| Formula | Theory | Remark | Reversible work per unit area to separate the interface into two free surfaces [J/m²] |
|---|---|---|---|
| rock salt-type ZrN(110) covered by Pd(111) | ML-r2SCAN+rVV10 | this method failed a lab check | 3.9 |
| delafossite-type CuAlO₂(011̄2) covered by Ce(001) | ML-r2SCAN+rVV10 | this method failed a lab check | 2.0 |
| ruthenium diboride-type RuB₂(210) covered by Pd(111) | ML-r2SCAN+rVV10 | this method failed a lab check | 3.8 |
| Zr-terminated orthorhombic perovskite-type CaZrO₃(010) covered by Hf(0001) | ML-r2SCAN+rVV10 | this method failed a lab check | 2.2 |
| Sn(100) on Ti-ended Ti2AlC(0001) (211 MAX structure) | ML-r2SCAN+rVV10 | this method failed a lab check | 3.4 |
| Cu3Au(111) on ZrO2(101) (tetragonal zirconia structure) | ML-r2SCAN+rVV10 | this method failed a lab check | 0.8 |
| wolframite-type MgWO₄(010) covered by K(110) | ML-r2SCAN+rVV10 | this method failed a lab check | 0.5 |
| Rh(001) on LaPO4(010) (monazite structure) | ML-r2SCAN+rVV10 | this method failed a lab check | 0.8 |